the NbSe2(0001)/Cs2S(001) interface was studied in ML-r2SCAN+rVV10, where its interface dipole equals 2.87 eV.
the NaBr(100)/hexagonal ZnS(10-10) [4H polytype] interface was studied in ML-r2SCAN+rVV10, where its interface dipole equals -1.09 eV.